## Mg<sub>2</sub>Al<sub>2</sub>Cd<sub>4</sub>Ga<sub>4</sub>O<sub>15</sub> (space group P1)
ML-r²SCAN results
largest shear thickness coupling k2: 4.5 %

## Mg<sub>2</sub>Zn<sub>3</sub>SeS<sub>4</sub> (space group I-4m2)
ML-r²SCAN results
largest shear thickness coupling k2: 2.0 %

## SrLa<sub>2</sub>Te<sub>4</sub> (space group I-42d)
ML-r2SCAN+rVV10 and r2SCAN results
largest shear thickness coupling k2: 1.6 %

## SnPu<sub>3</sub>O<sub>9</sub> (space group Cc)
ML-r2SCAN+U and HSE06 results
largest shear thickness coupling k2: 1.7 %